Machine-learning estimates, not calculations

We ran estimated r²SCAN+rVV10 on tetragonal TaTe₄(110) on top of fcc Rh(111) and found that its work of separation is 1.6 J/m².

We ran estimated r²SCAN+rVV10 on Fm-3m ScB12(110) on P21/m ZrS3(001) (remark: this method failed a lab check: work of separation) and found that its work of separation is 1.6 J/m².